Rough figures, taken from calculations and perturbed at random.

The approximate r²SCAN data give the E$_{seg}$ (relative to bulk Al$_{0.25}$Ga$_{0.75}$N) for Al- or Ga-site In at the Al$_{0.25}$Ga$_{0.75}$N-on-GaN(0001) interface (0.71×10¹⁴ cm⁻²) as about 0.00 eV.
Approximate r²SCAN | P substituting for Ge or Si at the interface of Ge grown on Si$_{0.25}$Ge$_{0.75}$(001) (1.59×10¹⁴ cm⁻²) (remark: the alloy is an ordered stand-in) | E$_{seg}$ (relative to bulk Si$_{0.25}$Ge$_{0.75}$) | 0.1 eV
In this work, the E$_{seg}$ (relative to bulk GaN) for Al- or Ga-site Zn at the AlN-on-GaN(0001) interface (2.85×10¹⁴ cm⁻²) at the approximate r²SCAN level is about -0.07 eV.
The predicted E$_{seg}$ (relative to bulk GaAs) for Cu as an interstitial at the interface of Al0.25Ga0.75As on GaAs(001) (1.56×10¹⁴ per cm²), using approximate HSE, is -0.11 eV.
Modelling Al- or Ga-site Ge at the Al$_{0.5}$Ga$_{0.5}$As-on-GaAs(001) interface (1.56×10¹⁴ cm⁻²) with approximate HSE, one finds that the E$_{seg}$ (relative to bulk Al$_{0.5}$Ga$_{0.5}$As) is about 0.01 eV.
The approximate r²SCAN value of the E$_{seg}$ (relative to bulk In$_{0.5}$Ga$_{0.5}$As) for Ga- or In-site Al at the In$_{0.5}$Ga$_{0.5}$As-on-InP(001) interface (0.72×10¹⁴ cm⁻²) is about -0.14 eV.
With exchange and correlation described by approximate r²SCAN, the E$_{seg}$ (relative to bulk In$_{0.5}$Ga$_{0.5}$As) for Cl as an interstitial at the interface of In0.5Ga0.5As on InP(001) (1.43×10¹⁴ per cm²) (remark: a nearly equal site gives another shift) is 0.2 eV.
Approximate HSE predicts the energy of segregation from the silicon interior to the interface for Se_Si at the GaP/Si(001) heterointerface (1.69×10¹⁴ cm⁻²) to be about -0.1 eV.
The approximate HSE data give the E$_{seg}$ (relative to bulk Si$_{0.5}$Ge$_{0.5}$) for O as an interstitial at the interface of Si0.5Ge0.5 on Ge(001) (1.55×10¹⁴ per cm²) (remark: the alloy is an ordered stand-in) as about 0.00 eV.
We consider S substituting for N at the In$_{0.25}$Ga$_{0.75}$N/GaN(0001) heterointerface (2.85×10¹⁴ cm⁻²), for which the approximate r²SCAN E$_{seg}$ (relative to bulk GaN) is about -0.5 eV.
